Estimates, from a fitted model

Columns: ML-estimated band gap [electron-volts]; ML-estimated volume per atom [Å³]; ML-estimated formation enthalpy [eV/atom]; ML-estimated polycrystalline Young's modulus [GPa]; ML-estimated incompressibility [GPa]
K0.4Li0.6I 5.73, 34.0, -1.53, 20.1, 15
As3CeZn3 0.33, 21.5, -0.66, 93, 67
Sb0.9Bi1.1S3 1.32, 24.7, -0.31, 43.7, 34
Ag2PtS4Si 1.89, 20.2, -0.46, 47.8, 63
Sn1.9Ge0.1SeTe3 0.52, 30.7, -0.26, 36.6, 29
FeS1.8Se0.2 0.99, 14.05, -0.54, 274, 140
CaO7Si2Ti 4.42, 11.70, -3.26, 180, 130
Zr0.99Ta0.01O2 5.34, 11.40, -3.82, 248, 180
Zn0.73Mn0.27Ga2Se4 2.41, 24.2, -0.80, 62, 48
HgIn2O4 2.37, 13.67, -1.51, 115, 150
Ga0.75Al0.25Ag1.75Sb5.75Se11 1.02, 26.4, -0.29, 33.5, 32
CrMo2NaO6 0.88, 10.81, -2.15, 195, 160
O6Pb2W 2.54, 14.21, -1.63, 102, 90
Ho2HfTe5 0.28, 28.9, -1.34, 72, 51
Ti0.45Si2.55N4 3.86, 10.71, -1.27, 302, 200
P5Cu2O 1.25, 16.26, -0.43, 104, 71
IOYb 2.79, 23.3, -2.75, 60, 40
Lu0.2Ho0.8VO4 (I4_1/amd, No. 141) 3.71, 13.19, -3.18, 141, 140
EuFeS3 0.82, 20.1, -1.34, 82, 63
KO2Sb 2.88, 19.14, -1.68, 39.6, 28
Te0.01KS0.99 2.26, 31.3, -1.13, 23.3, 19
Na3GaF6 8.67, 12.36, -3.06, 63, 48
NdMo5.88V0.12O8 0.89, 12.25, -1.98, 190, 170
EuGe6As8 0.83, 23.2, -0.25, 69, 47
CsRb0.0336Tl0.8064Cl3 2.63, 32.5, -1.54, 18.4, 15
Mn0.5SiPt1.5O4 2.62, 12.23, -1.84, 135, 150
CrO4Os 0.49, 10.25, -1.62, 256, 210
As3LaO12Sr3 5.04, 14.47, -2.64, 106, 90
Mg0.4Co0.6SiN2 (Pna2_1, No. 33) 2.98, 10.46, -1.02, 260, 190
V4Cu9O18F2 2.00, 11.72, -1.59, 108, 100
CrO6Sr3 1.45, 15.93, -2.73, 72, 66
Li0.47ZnCu1.53SnS4 1.63, 20.2, -0.70, 71, 63